Values estimated by a neural network for materials that may not exist

With ML-r²SCAN, we obtain for amorphous Ge70Al30 oxide (remark: a learned potential made the glass) a static dielectric constant ε_0 of 6.9.

With ML-r²SCAN+U, we obtain for Al4NiBeO8 in Cmc21 (remark: without LO-TO splitting) an ω_max(Γ) of 893 1/cm.